Estimated by a model fitted to DFT

Fm-3m VN(100) on I4/mcm Co2B(101) by surrogate r2SCAN+rVV10 => work of separation W_sep 2.69 J/m²